{"compound": "LiMgZnInO4", "space_group": "I-4m2", "method": "ML-r²SCAN", "ε_s": 11.4}
{"compound": "rubidium strontium zinc chloride RbSrZnCl5", "space_group": "C2/c", "system": "(110) surface plane, from the bulk band edges", "method": "ML-r2SCAN+rVV10", "valence band maximum below the vacuum level [eV]": 7.55}
{"compound": "I4/mcm Fe2B(211) on C2/m Al2O3(100)", "method": "ML-r2SCAN+rVV10 with HSE06 band edges", "remark": "this method failed a lab check", "Schottky barrier height for electrons [eV]": 2.58}
{"compound": "La3AgSiS7", "space_group": "Cc", "system": "(110) surface, from the bulk band edges", "method": "ML-HSE", "valence band maximum below the vacuum level [eV]": 6.00}
{"compound": "Sc6As5Se(01-12)", "space_group": "R3m", "method": "ML-r²SCAN", "workfunction [eV]": 3.95}
{"compound": "amorphous Ir56Ti19Ta25", "method": "ML-r²SCAN", "remark": "a learned potential made the glass; the modulus is about 15% above a fully relaxed glass's", "Young's modulus [GPa]": 171}
{"compound": "BaSrAlNbO6", "space_group": "F-43m", "method": "ML-r²SCAN", "ε_elec from r2SCAN": 4.43}
{"compound": "Y2PdAs2", "space_group": "P63/mmc", "method": "ML-r²SCAN", "predicted band gap E_g [eV]": 0.00}
{"compound": "lanthanum tin oxide La3SnO6", "space_group": "R-3", "system": "interstitial C atom (C_i)", "method": "an ML model of the study of a defect (r2SCAN, against HSE06's band edges)", "remark": "further charges may be stable", "energy of formation of the defect with the Fermi energy at the gap centre, in the growth limit that favours it [eV]": 3.81}
{"compound": "film of HfGe2(010) on SrS2(100)", "method": "ML-r2SCAN+rVV10", "remark": "this method failed a lab check", "work of separation W_sep [J m⁻²]": 1.68}
{"compound": "beryllium tin antimonide BeSnSb2", "space_group": "I-42d", "system": "temperature: 300", "method": "ML-r²SCAN", "isotropic average of the lattice thermal conductivity tensor at 300 K without isotopic disorder (phonon Boltzmann equation, r2SCAN meta-GGA) [W m⁻¹ K⁻¹]": 21.4}
{"compound": "glassy lutetium tellurium zirconium oxide (Te/(Lu+Te+Zr) = 0.23, Zr/(Lu+Te+Zr) = 0.08)", "method": "ML-r2SCAN with HSE06's shift", "remark": "a learned potential made the glass; this method failed a lab check", "predicted Tauc bandgap E_g [eV]": 4.03}